These calculated values have been blurred a little, so none is exact.

What does approximate hybrid DFT (HSE06) give for the transition level above valence band (-2/-3) of Mg on Hf's site next to Si on Hf's site in HfO2 (Pca21)? about 5.6 eV.
Our approximate PBE0 estimate of the transition level above valence band (+2/+1) for a Ge_Al-Zn_Al pair in alpha-alumina (R-3c) is about 0.2 eV.
Approximate hybrid DFT (HSE06) puts the transition level above valence band (0/-1) for C on S's site next to F on S's site in 2H-MoS2 (P63/mmc) at 0.25 eV.
Here the transition level above valence band (0/-1) for Ge on Zr's site next to Y on Zr's site in monoclinic ZrO2 (P21/c) is given by approximate DFT (r2SCAN) as 0.07 eV.
With the approximate PBE0 functional, the transition level above valence band (+2/+1) for a Hf_Al-Si_Al pair in wurtzite aluminum nitride (P63mc) works out to about 4.4 eV.
For a system consisting of a Ti_Hf-V_Hf pair in hafnon (hafnium silicate) (remark: the host may rearrange around Ti_Hf–v_Hf(+1)), the approximate DFT (r2SCAN) transition level above valence band (+1/0) is about 0.4 eV.
Q: What is the approximate hybrid DFT (HSE06) transition level above valence band (+1/0) for a F_O-La_Hf pair in zircon-type hafnium silicate? A: 0.39 eV.
For the transition level above valence band (+3/+2) for a Si_In-O_i pair in bixbyite indium oxide, the approximate DFT (r2SCAN) value is about -0.45 eV.
Evaluating the transition level above valence band (+1/0) for N on O's site next to Sn on Ga's site in InGaZnO4 (P2/m, an ordered alloy) with approximate PBE0 gives 2.01 eV.
For a system consisting of a S_Si-Sb_Si pair in c-silicon, the approximate hybrid DFT (HSE06) transition level above valence band (+1/0) is 1.72 eV.
For a Si_Al-V_Al pair in θ-alumina (remark: the host may rearrange around Si_Al–v_Al(+2); the host may rearrange around Si_Al–v_Al(+1)), approximate PBE0 gives the transition level above valence band (+2/+1) as about 0.55 eV.
For Ge on Si's site next to a vacancy of Si in beta-Si3N4 (P63/m) (remark: Ge_Si–v_Si can rearrange into a lower defect), approximate PBE0 gives the transition level above valence band (-1/-2) as about 2.15 eV.
Next is a B_Ge-V_Ge pair in zinc-blende Si0.5Ge0.5 (ordered alloy) (remark: B_Ge–v_Ge(0) can rearrange into a lower defect; B_Ge–v_Ge(-1) can rearrange into a lower defect), where approximate hybrid DFT (HSE06) puts the transition level above valence band (0/-1) at 0.41 eV.
